Estimated by a model fitted to DFT

Within surrogate r²SCAN+rVV10, C2/m Nb2Se(001) on Pnnm Ti2Se(100) is found to have a work of separation W_sep of 2.2 J/m².
Within surrogate r²SCAN+rVV10, tetragonal Nb5Te4(110) on hexagonal AlN(11-20) (remark: this method failed a lab check: work of separation) is found to have a work of separation W_sep of 0.9 J/m².
Within surrogate r²SCAN+rVV10, antiperovskite Ti3InN(110) on tetragonal Mo5Si3(110) is found to have a work of separation W_sep of 4.2 J/m².
rock-salt LaBi(100) on rhombohedral LiRhO2(10-14) was studied in surrogate r²SCAN+rVV10 (remark: this method failed a lab check: work of separation), where its work of separation W_sep equals 1.7 J/m².
hexagonal LaSeF(0001) on rhombohedral ZnGeO3(0001) was studied in surrogate r²SCAN+rVV10, where its work of separation W_sep equals 1.1 J/m².
Within surrogate r²SCAN+rVV10, tetragonal MoSi2(001) on hexagonal Ti2InN(10-10) is found to have a work of separation W_sep of 2.1 J/m².
Within surrogate r²SCAN+rVV10, fcc Cu(100) on cubic VH2(110) is found to have a work of separation W_sep of 2.5 J/m².
cubic NiAl(110) on hexagonal SrIn2P2(0001) was studied in surrogate r²SCAN+rVV10 (remark: this method failed a lab check: work of separation), where its work of separation W_sep equals 2.1 J/m².
Within surrogate r²SCAN+rVV10, hexagonal TaB2(10-12) on tetragonal Ta3B2(100) is found to have a work of separation W_sep of 4.7 J/m².
Within surrogate r²SCAN+rVV10, hexagonal Pd2Si(0001) on rhombohedral AgScO2(0001) (remark: this method failed a lab check: work of separation) is found to have a work of separation W_sep of 2 J/m².
Within surrogate r²SCAN+rVV10, cubic ScPd3(100) on cubic CdS(100) (remark: this method failed a lab check: work of separation) is found to have a work of separation W_sep of 2.5 J/m².
Within surrogate r²SCAN+rVV10, hexagonal ScTe(10-11) on cubic Fe(100) is found to have a work of separation W_sep of 3.2 J/m².
Within surrogate r²SCAN+rVV10, fcc Pt(111) on hexagonal Ru7B3(10-10) is found to have a work of separation W_sep of 4.2 J/m².
Within surrogate r²SCAN+rVV10, hexagonal NdGa2(0001) on Td-TaIrTe4(001) is found to have a work of separation W_sep of 1.5 J/m².
Fm-3m YSe(100) on P6/mmm YCo5(0001) was studied in surrogate r²SCAN+rVV10, where its work of separation W_sep equals 2.6 J/m².
Within surrogate r²SCAN+rVV10, bcc Ta(100) on cubic Fe(110) is found to have a work of separation W_sep of 4.5 J/m².